compound; symmetry; system; theory; remark; result
Ag3PtRh3O8; C2/m; (11-2)-oriented surface, from the bulk band edges; ML-r2SCAN; -; ionisation energy 5.17 eV
Li3Y(BO3)2; P21/c; -; ML-r2SCAN; -; bulk elastic modulus 91 GPa
Ti4CS3; P2/c; -; ML-PBEsol; -; room-temperature resistivity 50 micro-ohm cm
amorphous Ca64Al36 oxide; -; -; ML-r2SCAN; a learned potential made the glass; εs 11.6
KB2PSe8; Pc; -; ML-r²SCAN+rVV10; -; hole effective mass 2.56 m₀
junction between Ba0.5Ca0.5SnO3 and SrSnO3, pseudomorphic on KTaO3(001); -; -; an ML model of a dielectric-dependent hybrid + spin-orbit coupling; this method failed a lab check; conduction-band offset (SrSnO3 minus Ba0.5Ca0.5SnO3) 0.29 eV
CsRbSe3; Cmc21; Br on Se's site, in the growth that favours it most; ML-r²SCAN with HSE06 band edges; further charges may be stable; E_form (EF at midgap) 0.78 eV
Fr7Am8TlF48; C2/m; -; ML-HSE06; -; predicted VBM–CBM gap 2.09 eV
CdInAsS; R3m; N on As's site; ML-HSE06; further charges may be stable; (-1/0) thermodynamic transition level above the valence band edge 1.19 eV
PtPTe; P21/c; -; ML-HSE06; -; predicted VBM–CBM gap 0.48 eV
LaIr4Mg; P-6m2; -; ML-r2SCAN; -; ΔHf -0.54 eV/atom
Y3ScO6; R-3; Cl atom occupying an O lattice site (Cl_O); ML-r²SCAN with HSE06 band edges; further charges may be stable; (0/+1) thermodynamic transition level above the valence band edge 5.17 eV